A fitted model's guesses for real and hypothetical materials:

Within ML-r2SCAN meta-GGA, ZnBeS2 (space group No. 115) is found to have a r2SCAN-calculated ε_inf of 5.21.
Within ML-r2SCAN meta-GGA, Sr2Ge4O9F2 (space group No. 12) is found to have an ε∞ of 3.11.
C4H4N8 (space group No. 14) was studied in ML-r2SCAN meta-GGA, where its r2SCAN-calculated ε_inf equals 3.03.
Within ML-HSE06, on the structure from r2SCAN0, Ag3ReO4Se (space group No. 198) is found to have an electronic contribution to the relative permittivity at the HSE06 level of 4.94.
Li3AuS2 (space group I4132) was studied in ML-r2SCAN meta-GGA, where its ε∞ equals 4.98.
cerium oxytelluride (space group No. 139) was studied in ML-r2SCAN+U and HSE06, where its ε∞ equals 5.99.
Within ML-HSE06 hybrid DFT, YWN3 (space group No. 33) is found to have an ε∞ of 9.4.
Ba2CrO5 (space group No. 33) was studied in ML-r2SCAN+U, where its ε∞ equals 3.77.
Within ML-r2SCAN+U and HSE06, Ti2As2O7 (space group No. 14) is found to have an ε∞ of 4.27.
Within ML-HSE06, on the structure from r2SCAN0, CuCd2(PO4)2 (space group P-1) is found to have an electronic contribution to the relative permittivity at the HSE06 level of 3.00.
Within ML-r2SCAN and r2SCAN+rVV10, CdSb2 (space group No. 98) is found to have an ε∞ of 18.1.
Within ML-HSE06 hybrid DFT, RbLaS2 (space group No. 166) is found to have an ε∞ of 4.21.
KAl3Tl2Se6 (space group I4/mcm) was studied in ML-r2SCAN meta-GGA, where its r2SCAN-calculated ε_inf equals 6.13.
Fe4NiAs2N2O23 (space group No. 2) was studied in ML-HSE06, on the structure from r2SCAN+U, where its ε∞ equals 3.29.
Na3TlF6 (space group No. 14) was studied in ML-r2SCAN meta-GGA, where its r2SCAN-calculated ε_inf equals 2.17.
Within ML-r2SCAN meta-GGA, MgZn3ScGaO7 (space group No. 115) is found to have an ε∞ of 3.88.
K3Sc3Sb10Te3S18 (space group No. 1) was studied in ML-r2SCAN and r2SCAN+rVV10, where its ε∞ equals 9.5.
Within ML-r2SCAN and HSE06, YMg2Cr3Te8 (space group No. 166) is found to have an ε∞ of 9.0.
Within ML-HSE06 hybrid DFT, Tl2RbNiF6 (space group No. 139) is found to have an ε∞ of 2.97.
Within ML-r2SCAN and HSE06, AgZnPS4 (space group I-4) is found to have an ε∞ of 5.20.
ScGaAs2 (space group Cmc21) was studied in ML-r2SCAN meta-GGA, where its ε∞ equals 13.6.
Within ML-r2SCAN and r2SCAN+rVV10, RaCa2Te3 (space group No. 164) is found to have an ε∞ of 5.72.
BiAlO3 (space group No. 11) was studied in ML-HSE06 hybrid DFT, where its ε∞ equals 4.20.
Within ML-r2SCAN meta-GGA, lanthanum scandate (space group No. 161) is found to have an ε∞ of 4.66.
RbTaNb2O8 (space group No. 13) was studied in ML-r2SCAN+rVV10 and HSE06, where its ε∞ equals 3.94.
Within ML-HSE06 hybrid DFT, RbOH·H2O (space group No. 14) is found to have an ε∞ of 2.23.
Na4AlGa3S8 (space group No. 122) was studied in ML-r2SCAN meta-GGA, where its ε∞ equals 4.10.
ScAlTiO5 (space group No. 36) was studied in ML-r2SCAN meta-GGA, where its r2SCAN-calculated ε_inf equals 4.18.
BaLuNb3P6O26 (space group No. 166) was studied in ML-HSE06 hybrid DFT, where its ε∞ equals 3.04.
B6AsP5 (space group C222) was studied in ML-r2SCAN meta-GGA, where its r2SCAN-calculated ε_inf equals 8.9.
Within ML-HSE06 hybrid DFT, Y2CoPtO6 (space group No. 14) is found to have an ε∞ of 5.14.
K3NbSiSbO4F7 (space group No. 2) was studied in ML-HSE06 hybrid DFT, where its ε∞ equals 2.46.